Surrogate-model predictions

Crystal & Method & Remark & Work of separation per unit area [J/m2] \\
\hline
Pm-3n Nb3Sn(110) on P2/c ScNbO4(110) & ML-predicted r²SCAN+rVV10 & this method failed a lab check: work of separation & 2.12 \\
Cu3Au-type HfIr3 (110)/cubic Co2MnSi (110) & ML-predicted r²SCAN+rVV10 & - & 5.15 \\
Pm-3m LaMg(100) on Cmc21 Cs2S3(110) & ML-predicted r²SCAN+rVV10 & this method failed a lab check: work of separation & 2.17 \\
monoclinic Ta6S (100)/cubic HfO2 (110) & ML-predicted r²SCAN+rVV10 & this method failed a lab check: work of separation & 2.01 \\
rhombohedral Bi (01-12)/columbite-type MgNb2O6 (010) & ML-predicted r²SCAN+rVV10 & this method failed a lab check: work of separation & 0.44 \\
P4/mcc NbTe4(110) on I4/mmm In(110) & ML-predicted r²SCAN+rVV10 & - & 0.69 \\
P63/mmc PtSn(10-10) on C2/m MgV2O6(10-1) & ML-predicted r²SCAN+rVV10 & this method failed a lab check: work of separation & 0.6 \\
rhombohedral Bi3Se4 (0001)/cubic V3Si (111) & ML-predicted r²SCAN+rVV10 & - & 3.22 \\